Machine-learning estimates, not calculations

ML-estimated r2SCAN+rVV10 gives the P4/nmm LaSF (001)/Pm3̄m Rb₃AuO (100) interface a work of separation of 0.54 J/m². ML-estimated r2SCAN+rVV10 gives the Pnma NiGe (101)/P4/mmm FeNi (101) interface a work of separation of 3.49 J/m².